Estimates, from a fitted model

For each compound: ML-estimated bulk modulus [GPa]; ML-estimated volume per atom [Å³]; ML-estimated thermal conductivity [W/(m K)]; ML-estimated point of fusion [K]; ML-estimated highest phonon frequency [wavenumbers]
TaZr2 110 21.4 15 1972 207
Ni3.04Al0.88Nb0.012Ta0.068 180 11.45 21 1554 335
Mg0.962Al0.0941Sc0.0039Si0.94O2.989 [Pnma, orthorhombic] 200 9.47 8 1746 961
InFe6Sb3O18 210 10.83 8 1600 765
K0.56Na1.44MgC2O6 62 11.17 2.4 1047 1473
TiSi3 [I4/mmm, tetragonal] 130 14.26 41 1591 418
TeBr4 10 35.4 0.54 451 226
Fe3Ag5GeS9 56 21.0 1.0 1043 391
La3Sb 43 32.8 6.6 1770 127